Machine-learning estimates, not calculations

## 3C-SiC, complex of germanium in place of one carbon atom and an extra, interstitial copper atom
estimated HSE06 results
neutral binding energy: 0.28 eV

## wurtzite ZnO, aluminum replacing a zinc atom next to a S_O substitution
ML-HSE06 results
binding energy (positive if they attract) (Al_Zn(+1) + S_O(0) → Al_Zn–S_O(+1)): -0.33 eV

## tetragonal SnO, substitutional Ag on the Sn sublattice paired with Zn replacing a Sn atom
estimated HSE06 results
remark: shallow levels aren't counted
ε(+1/0) referenced to the valence band edge: 0.06 eV

## silicon, nearest-neighbour configuration of Cu at an interstitial site and Sb on the Si sublattice
ML-HSE06 results
remark: shallow levels aren't counted
location of ε(+1/0) above the valence band edge: 0.89 eV

## HfO2 (Pca21), S on the O site beside Li on the Hf site
surrogate HSE06 results
E_B (neutral): 4.33 eV

## alpha-quartz SiO2 (P3221), complex of substitutional Li on the Si site and substitutional Zn on the Si site at nearest-neighbour separation
ML-predicted HSE06 results
binding energy associated with Li_Si(-1) + Zn_Si(-1) → Li_Si–Zn_Si(-2): 1.34 eV

## zinc-blende ZnSe, complex of F on the Se sublattice and the In-on-Zn substitution at nearest-neighbour separation
surrogate HSE06 results
neutral binding energy: 1.43 eV

## GaP (F-43m), migration of interstitial Si, zinc-blende, charge +2
ML-estimated HSE06 results
migration energy: 1.41 eV

## theta-Al2O3 (C2/m), single Al vacancy and a single Be atom replacing Al on neighbouring sites
ML-estimated HSE06 results
binding energy associated with Be_Al(-1) + v_Al(0) → Be_Al–v_Al(-1): 0.36 eV

## 2H-WS2 (P63/mmc), interstitial Cu next to interstitial vanadium (V, which isn't a vacancy)
ML-HSE06 results
pair binding energy (neutral pair from neutral constituents, positive if bound): 1.09 eV

## bixbyite In2O3 (Ia-3), Hf replacing an In atom paired with a vacancy on the O site
ML-HSE06 results
pair binding energy at total charge +3: -0.94 eV

## monoclinic ZrO2 (P21/c), Cd substituting for Zr paired with substitutional O on the Zr sublattice
ML-estimated HSE06 results
remark: shallow levels aren't counted
ε(-1/-2) referenced to the valence band edge: 1.88 eV

## wurtzite gallium(III) nitride (P6₃mc), complex formed by interstitial vanadium and a substitutional carbon impurity at the nitrogen site
estimated HSE results
binding energy (positive if they attract) (C_N(-1) + vanadium_i(+3) → C_N–vanadium_i(+2)): 2.31 eV

## β-Ga2O3, As substituting for Ga next to one P atom in place of a host O atom
estimated HSE06 results
E_B (neutral): 1.5 eV

## germanium, O at an interstitial site immediately neighbouring the Te-on-Ge substitution
ML-predicted HSE06 results
binding energy at E_F = the valence band's top: 0.11 eV

## wurtzite AlN, nearest-neighbour configuration of Li occupying one Al site and an extra Na atom between lattice sites
ML-estimated HSE06 results
remark: shallow levels aren't counted
0/-1 ionization level above the VBM: 1.21 eV